# Properties predicted by machine learning for materials that may not exist

Within ML-r2SCAN+rVV10, Rh(111) on C(001) (diamond structure) (remark: this method failed a lab check) is found to have a work of separation of 4.11 J/m². Within ML-r2SCAN+rVV10, Ca(001) on Zr-ended ZrB2(0001) (aluminium diboride structure) (remark: this method failed a lab check) is found to have a work of separation of 1.83 J/m². the Pd(001)/GaN(10$\bar{1}$0) interface was studied in ML-r2SCAN+rVV10 (remark: this method failed a lab check), where its work of separation equals 2.45 J/m². Within ML-r2SCAN+rVV10, the Cd(0001)/B-terminated Ta$_{2}$B(001) interface (remark: this method failed a lab check) is found to have a work of separation of 1.95 J/m². the Bi(0001)/tetragonal zirconia-structured ZrO$_{2}$(001) interface was studied in ML-r2SCAN+rVV10 (remark: this method failed a lab check), where its work of separation equals 0.35 J/m². the Ga(010)/Hf-terminated SrHfO$_{3}$(010) interface was studied in ML-r2SCAN+rVV10 (remark: this method failed a lab check), where its work of separation equals 0.95 J/m². the Sb(0001)/ThO$_{2}$(111) interface was studied in ML-r2SCAN+rVV10 (remark: this method failed a lab check), where its work of separation equals 0.34 J/m². Na(110) on SnO2(110) (rutile structure) was studied in ML-r2SCAN+rVV10 (remark: this method failed a lab check), where its work of separation equals 1.82 J/m².